Properties predicted by machine learning (not simulated directly):

formula	symmetry	case	method	electron effective mass m* [m_0]
C<sub>9</sub>H<sub>10</sub>NO<sub>9</sub>Tb	P-1, no. 2	-	ML-r²SCAN+rVV10	7.4
NaGdSe<sub>2</sub>	C2/c, no. 15	carriers: electrons	ML-HSE06 with spin-orbit coupling where it matters, over all directions	0.59
C<sub>31</sub>H<sub>32</sub>BrN<sub>3</sub>O<sub>3</sub>	P1, no. 1	-	ML-r²SCAN+rVV10	9.8
Li<sub>4</sub>ZrO<sub>3</sub>(O<sub>2</sub>)	C2/m, no. 12	-	ML-r²SCAN+rVV10	1.26
C<sub>17</sub>H<sub>16</sub>Si<sub>2</sub>	P-1, no. 2	-	ML-r²SCAN+rVV10	4.4
Ba<sub>2</sub>SrSnSe<sub>4</sub>	P2/m, no. 10	-	ML-r²SCAN+rVV10	0.40
TlGaAl<sub>2</sub>As<sub>4</sub>	P-42<sub>1</sub>m, no. 113	-	ML-r²SCAN+rVV10	0.114
C13H8Br2O	Ccc2	-	ML-r²SCAN+rVV10	4.9
Ta<sub>2</sub>OTe<sub>4</sub>Br<sub>10</sub>	P-1, no. 2	-	ML-r²SCAN+rVV10	1.79
Ba<sub>2</sub>Ca<sub>2</sub>As<sub>2</sub>O	P6<sub>3</sub>/mmc, no. 194	-	ML-r²SCAN+rVV10	0.36
Ag<sub>2</sub>SeCl<sub>6</sub>	R-3, no. 148	-	ML-r²SCAN+rVV10	1.80
Zr3B4W2S14	C2	-	ML-r²SCAN+rVV10	1.14
RbAl(SO4)2	P-3m1	-	ML-r2SCAN meta-GGA	0.55
Tm2S3	P-43m	-	ML-r²SCAN, without spin-orbit coupling, over all directions	0.52
ZnInAlTe<sub>3</sub>S	P1, no. 1	-	ML-r²SCAN+rVV10	0.32
BaZn5P4	P-3m1	-	ML-r2SCAN meta-GGA	0.33
AgVMoS<sub>4</sub>	Pmma, no. 51	-	ML-r²SCAN+rVV10	1.44
Ba<sub>2</sub>SrAl<sub>2</sub>P<sub>4</sub>	C2/m, no. 12	-	ML-r²SCAN+rVV10	0.36
Li<sub>2</sub>CsI<sub>3</sub>	Immm, no. 71	-	ML-r²SCAN+rVV10	0.45
LaS<sub>2</sub>	I2<sub>1</sub>3, no. 199	-	ML-r²SCAN+rVV10	0.81
RbAg<sub>2</sub>PSe<sub>4</sub>	I222, no. 23	-	ML-r²SCAN+rVV10	0.42
Sr<sub>2</sub>GaO<sub>3</sub>Cl	P4/nmm, no. 129	-	ML-r2SCAN meta-GGA	0.41
C20H12AgN3O3	#2	-	ML-r²SCAN+rVV10	5.8
SrGaVO<sub>6</sub>	P312, no. 149	-	ML-r2SCAN meta-GGA	2.48
FrK2Sb	Fm-3m	-	ML-r²SCAN, without spin-orbit coupling, over all directions	0.163
Fr<sub>2</sub>NaCrF<sub>6</sub>	Fm-3m, no. 225	-	ML-r²SCAN+U+rVV10	8.1
CsLiZnO2	C2/m	-	ML-r2SCAN meta-GGA	0.37
Sc<sub>2</sub>CuGe<sub>2</sub>AuS<sub>6</sub>	Cmcm, no. 63	-	ML-r2SCAN meta-GGA	0.64
CaMn(PO<sub>4</sub>)<sub>2</sub>	C2/m, no. 12	-	ML-r²SCAN+U	13.5
Li4FeI6F	F-43m	-	ML-r²SCAN+U+rVV10	10.5
GaY3O6	R-3	-	ML-r2SCAN meta-GGA	0.50
Na3Ba3BiAs2	P2/m	-	ML-r²SCAN+rVV10	0.30